Values estimated by a neural network for possibly hypothetical materials (not first-principles results):

When Ca<sub>2</sub>Si<sub>7</sub>PtO<sub>18</sub> (space group R-3, No. 148) (300 K) is calculated with ML-r2SCAN, the isotopically pure lattice thermal conductivity is 4 W/(m K).